Ag3TiF7 (R3m); ML-r2SCAN; predicted band-gap energy: 1.98 eV
Ag<sub>16</sub>AuSn<sub>7</sub>Te<sub>8</sub>S<sub>16</sub> (No. 8); ML-r2SCAN+rVV10; predicted band-gap energy: 0.00 eV
La-Mg-Zn-Ir compound La<sub>21</sub>Mg<sub>3</sub>Zn<sub>24</sub>Ir<sub>8</sub> (No. 2); ML-r2SCAN; predicted band-gap energy: 0.00 eV
Yb<sub>4</sub>P<sub>3</sub> (ytterbium phosphide) (No. 220); ML-r2SCAN+rVV10; predicted band-gap energy: 0.00 eV
Ce<sub>2</sub>O (cerium oxide) (No. 136); ML-r2SCAN; predicted band-gap energy: 0.00 eV
CaLaO2 (P4/nmm); ML-PBEsol; predicted band-gap energy: 0.00 eV
xenon(II) chloride (No. 83); ML-r2SCAN+rVV10; predicted band-gap energy: 2.42 eV
Y<sub>2</sub>Sc<sub>2</sub>MnGa<sub>2</sub>BiO<sub>12</sub> (No. 160); ML-r2SCAN; predicted band-gap energy: 0.77 eV